These calculated values have been blurred a little, so none is exact

Q: What does approximate HSE06 give for Sn_i carrying total charge +2 in 3C-SiC (remark: The final single points moved r2SCAN's barrier by +0.29 eV, so it depends on the k-points, or on which electronic state a run finds; In r2SCAN another form that isn't compact lies up to 0.3 eV below the one that the barrier counts from; At the lowest form or the saddle a carrier is only weakly bound, and spreads over much of the supercell; At the highest saddle the closed shell isn't the lowest electronic state)?
A: The diffusion barrier (in all three dimensions) is 4.03 eV.

Task: estimate the approximate r2SCAN result for diffusing Ge interstitials carrying total charge +2 in ZnS (space group F-43m) (zinc-blende) (remark: The lowest form's or the saddle's largest moves, in the smaller cell and then in HSE06, add up to over 0.8 Å, so HSE06's value is less sure).
Answer: migration barrier (in all three dimensions) 0.25 eV

Q: What does approximate HSE06 give for Ga_Zn with a neighbouring V_Zn, q = -1 in ZnO (wurtzite)?
A: The migration barrier (within the (0 0 1) plane) is 1.38 eV.

Task: estimate the approximate HSE06 result for vacancy-mediated C diffusion in Al2O3 (space group R-3c) (corundum, on O's site, paired with a vacancy of O, charge -2) (remark: At the highest saddle the closed shell isn't the lowest electronic state).
Answer: migration barrier (in all three dimensions) 5.35 eV

Task: estimate the approximate r2SCAN result for In on interstitial sites, q = +1 in quartz-type GeO2 (remark: The lowest form's or the saddle's largest moves, in the smaller cell and then in HSE06, add up to over 0.8 Å, so HSE06's value is less sure).
Answer: hopping barrier for long-range diffusion (along [0 0 1]) 0.06 eV

Task: estimate the approximate r2SCAN result for As_P–V_P pair in the +1 charge state in GaP (space group F-43m) (zinc-blende).
Answer: rate-limiting migration barrier (in all three dimensions) 2.79 eV

Task: estimate the approximate r2SCAN result for Pd on interstitial sites [0] in SiO2 (space group P3221) (α-quartz).
Answer: hopping barrier for long-range diffusion (along [0 0 1]) 0.12 eV

Task: estimate the approximate r2SCAN result for Hf interstitial in charge state +1 in GaSb (space group F-43m) (zinc-blende, unpaired electrons: 3) (remark: If the spin changes on the way, to 1 unpaired electrons, the barrier in r2SCAN could be as low as 1.19 eV).
Answer: energy barrier for diffusion (excluding formation) (in all three dimensions) 1.41 eV

Q: What does approximate HSE06 give for Sb migration by the interstitial mechanism in TiO2 (space group I41/amd) (anatase, charge +5) (remark: In r2SCAN a form with the displaced host atom further from the guest, or the host further rearranged, lies up to 0.4 eV below the lowest compact form)?
A: The activation energy for migration (in all three dimensions) is 2 eV.

Q: What does approximate HSE06 give for Cu_i carrying total charge +1 in Sc2O3 (space group Ia-3) (bixbyite)?
A: The migration barrier (in all three dimensions) is 0.34 eV.

Q: What does approximate r2SCAN give for C_O with a neighbouring V_O with charge 0 in SrTiO3 (space group I4/mcm) (tetragonal)?
A: The long-range migration barrier (in all three dimensions) is 2.18 eV.

Task: estimate the approximate r2SCAN result for Ta_i(+1) in Si (space group Fd-3m) (diamond-cubic, unpaired electrons: 2).
Answer: migration energy (in all three dimensions) 2.1 eV

Task: estimate the approximate r2SCAN result for Cl hopping via vacancies in Y3Al5O12 (space group Ia-3d) (garnet, on O's site, paired with a vacancy of O, charge +1) (remark: At the highest saddle the closed shell isn't the lowest electronic state).
Answer: rate-limiting migration barrier (in all three dimensions) 3.82 eV

Task: estimate the approximate r2SCAN result for Fe migration by the vacancy mechanism in InP (space group F-43m) (zinc-blende, on In's site, paired with a vacancy of In, charge -3, unpaired electrons: 5).
Answer: rate-limiting migration barrier (in all three dimensions) 1.58 eV

Task: estimate the approximate HSE06 result for La(i), q = +3 in MoS2 (space group P63/mmc) (bulk 2H) (remark: r2SCAN's barrier changed by -0.38 eV from the smaller supercell to the larger, so it may not be converged in the cell's size).
Answer: activation energy for migration (within the (0 0 1) plane) 1.71 eV

Q: What does approximate r2SCAN give for the W interstitial, q = +3 in SnO2 (rutile, unpaired electrons: 1) (remark: r2SCAN's barrier changed by +0.36 eV from the smaller supercell to the larger, so it may not be converged in the cell's size; In r2SCAN, at the lowest form, a mostly filled level lies 0.40 eV above the host's conduction edge, so with that method's gap the defect may not hold this charge there)?
A: The rate-limiting migration barrier (within the (0 0 1) plane) is 1.95 eV.

Task: estimate the approximate r2SCAN result for H_int, q = -1 in fluorite CaF2.
Answer: long-range migration barrier (in all three dimensions) 0.36 eV

Task: estimate the approximate r2SCAN result for diffusing H interstitials in charge state +1 in SiGe (ordered zinc-blende).
Answer: migration barrier (in all three dimensions) 0.69 eV

Q: What does approximate r2SCAN give for migration of interstitial Be in Ge (space group Fd-3m) (diamond-cubic, charge +2)?
A: The migration enthalpy (in all three dimensions) is 0.18 eV.

Task: estimate the approximate r2SCAN result for O interstitial, q = -2 in AlN (wurtzite).
Answer: hopping barrier for long-range diffusion (within the (0 0 1) plane) 1.07 eV

Q: What does approximate HSE06 give for the interstitial Au atom [+1] in bulk hexagonal BN?
A: The migration barrier (within the (0 0 1) plane) is 0.46 eV.

Task: estimate the approximate r2SCAN result for the +2 state of Pd interstitial in HfZrO4 (space group Pc) (ordered ferroelectric).
Answer: diffusion barrier (along [1 0 0]) 1.77 eV

Task: estimate the approximate r2SCAN result for the 0 state of C(i) in GaAs (space group F-43m) (zinc-blende, unpaired electrons: 2) (remark: The search reached its limit of time before it had tried every likely hop, so a lower path is likelier than usual; If the spin changes on the way, to 0 unpaired electrons, the barrier in r2SCAN could be as low as 0.86 eV; If the spin changes on the way, to 0 unpaired electrons, the barrier in HSE06 could be as low as 0.87 eV).
Answer: kinetic barrier to long-range diffusion (in all three dimensions) 0.91 eV